Neural-network predictions for materials that may not exist (not simulated directly).

Crystal & Symmetry & Case & Theory & Remark & Result \\
\hline
Zn$_8$AgAu & #141 & - & ML-r2SCAN & - & E$_{form}$ 0.0 eV per atom \\
amorphous 37Ta$_2$O$_5$–53.4ZrO$_2$–9.6SiO$_2$ (mol%) & - & - & ML-r2SCAN & a learned potential made the glass & ε(0) 19 \\
Ti7Ga8CuNi7OsRh8 & P4/mmm & - & ML-r2SCAN & - & ħω_p 2.3 eV \\
(100)-oriented CaFCl surface & #29 & - & ML-r²SCAN+rVV10 & - & specific surface energy 0.6 J m⁻² \\
SrCO3 & Pnma & Sr migration by the vacancy mechanism, charge: 2, path: the easiest & ML-HSE06 on a learned potential's paths & - & migration barrier 1.3 eV \\
Ba in Mo at 600 K & - & - & ML-r2SCAN & - & Gibbs energy of GB segregation -2.5 eV \\
V$_2$S$_2$O$_{11}$ & #146 & - & ML-r²SCAN+U & - & high-frequency dielectric constant ε$_∞$ 4.6 \\
ordered InAs$_{0.75}$P$_{0.25}$ & #215 & point defect O$_\text{As}$, growth conditions giving the lowest defect formation energy & ML-r²SCAN+rVV10 with HSE06 band edges & further charges may be stable & defect formation energy E^f for a mid-gap Fermi level 1.5 eV \\
tin (Sn) & #166 & Sr in dilute solid solution & ML-r²SCAN+rVV10 & - & solution energy relative to the elemental solute -0.7 eV \\
(11$\bar{2}$6)-oriented MgV$_6$Ge$_6$ surface & #191 & - & ML-r2SCAN & - & work function Φ 4.3 eV \\
B$_2$H$_6$Ga$_2$S$_6$ & #14 & - & ML-HSE06 & - & predicted VBM–CBM gap 4.1 eV \\
(11$\bar{2}$)-oriented SrSnS$_3$ surface & #14 & - & ML-r²SCAN+rVV10 & - & specific surface energy 0.5 J m⁻² \\
interface of In$_x$Ga$_{1-x}$P (x = 0.3125) with In$_{0.8125}$Al$_{0.1875}$As$_{0.875}$P$_{0.125}$, coherently strained to (001)-oriented In$_{0.375}$Al$_{0.625}$As & - & - & ML-HSE06 + spin-orbit coupling & this method failed a lab check & barrier height for holes going from the first layer to the second layer -0.2 eV \\
CaSnTeO$_6$ & #19 & point defect F$_\text{O}$ & ML-HSE06 & further charges may be stable & transition level ε(+1/0) measured from the VBM 3.6 eV \\
Na2Mn2CrO6 & P-1 & - & ML-HSE06 & - & predicted VBM–CBM gap 2.6 eV \\
BaAgAl$_6$ & #123 & - & ML-PBEsol + spin-orbit coupling & - & electrical resistivity at 300 K 19 uOhm cm \\
VCrIn$_3$Ga$_3$F$_{12}$ & #167 & - & ML-r²SCAN+U+rVV10 & - & predicted VBM–CBM gap 1.2 eV \\
Ir solute in Ru at 600 K & - & - & ML-r2SCAN & - & Gibbs energy of GB segregation -0.2 eV \\
Ca$_3$CrO$_6$ & #148 & neutral point defect V$_\text{O}$, O-rich growth conditions & ML-r2SCAN & - & E$_{form}$ 1.7 eV \\
Ca$_2$Pd & #62 & interstitial calcium diffusion, path: the easiest & ML-r²SCAN on a learned potential's paths & - & migration barrier 0.1 eV \\
stack of two LiI(H$_2$O)$_2$ monolayers & - & - & ML-r²SCAN+rVV10 & this method failed a lab check & work of separation 0.35 J m⁻² \\
(10$\bar{1}$0)-oriented Sc$_8$CoPb$_3$ surface & #186 & - & ML-r2SCAN & - & work function Φ 3.6 eV \\
Cu$_2$HfO$_3$ & #185 & - & ML-r2SCAN & - & effective mass of electrons 0.7 m0 \\
amorphous Zr$_{14}$Sb$_{24}$Se$_{62}$ & - & - & ML-r²SCAN+rVV10 & a learned potential made the glass & mass density 5.1 g/cm³ \\